Task: estimate the ML-r²SCAN with hybrid band edges result for 1L WS₂ with a Ti₀.₉Zr₀.₁O₁.₇₁N₀.₁₉ overlayer (remark: a learned potential made the glass; this method failed a lab check).
Answer: conduction band lineup (insulator measured from the semiconductor) 0.01 eV

Task: estimate the ML-r²SCAN with hybrid band edges result for Si with a Nb₀.₉Hf₀.₁O₂.₄₅ overlayer (remark: a learned potential made the glass; this method failed a lab check).
Answer: conduction band lineup (insulator measured from the semiconductor) 0.21 eV

Q: What does ML-r²SCAN with hybrid band edges give for amorphous TiHfO4 on 4H-SiC (remark: a learned potential made the glass; this method failed a lab check)?
A: The conduction band lineup (insulator measured from the semiconductor) is -0.01 eV.

Task: estimate the ML-r²SCAN with hybrid band edges result for Ge with a SiₓSn₁₋ₓO₂ (x = 0.6) overlayer (remark: a learned potential made the glass; this method failed a lab check).
Answer: conduction band lineup (insulator measured from the semiconductor) 1.41 eV

Task: estimate the ML-r²SCAN with hybrid band edges result for 4H-SiC with a Rh₀.₉Sc₀.₁O₀.₉₁N₀.₃₉ overlayer (remark: a learned potential made the glass; this method failed a lab check).
Answer: conduction band lineup (insulator measured from the semiconductor) -0.41 eV

Q: What does ML-r²SCAN with hybrid band edges give for Ga₂AsP with an Al₀.₈Pr₀.₂O₁.₅ overlayer (remark: a learned potential made the glass; this method failed a lab check; 4f levels left out)?
A: The conduction band lineup (insulator measured from the semiconductor) is 1.89 eV.

Task: estimate the ML-r²SCAN with hybrid band edges result for 4H-SiC with a Sc₀.₇Hf₀.₃ON₀.₄₃ overlayer (remark: a learned potential made the glass; this method failed a lab check).
Answer: conduction band lineup (insulator measured from the semiconductor) 0.10 eV

Q: What does ML-r²SCAN with hybrid band edges give for GaN with a Ba₂Ga₂O₅ overlayer (remark: a learned potential made the glass; this method failed a lab check)?
A: The conduction band lineup (insulator measured from the semiconductor) is 1.18 eV.

Q: What does ML-r²SCAN with hybrid band edges give for Si with a ZrₓSi₁₋ₓO₂ (x = 0.6) overlayer (remark: a learned potential made the glass; this method failed a lab check)?
A: The conduction band lineup (insulator measured from the semiconductor) is 1.57 eV.

Task: estimate the ML-r²SCAN with hybrid band edges result for GaN with a Zn₀.₉Si₀.₁O₀.₆₇N₀.₂₉ overlayer (remark: a learned potential made the glass; this method failed a lab check).
Answer: conduction band lineup (insulator measured from the semiconductor) -0.33 eV

Q: What does ML-r²SCAN with hybrid band edges give for 1L WS₂ with a Sc₀.₉Hf₀.₁O₁.₅₅ overlayer (remark: a learned potential made the glass; this method failed a lab check)?
A: The conduction band lineup (insulator measured from the semiconductor) is 2.33 eV.

Task: estimate the ML-r²SCAN with hybrid band edges result for amorphous Nb2Sr2O7 on Si (remark: a learned potential made the glass; this method failed a lab check).
Answer: conduction band lineup (insulator measured from the semiconductor) 0.88 eV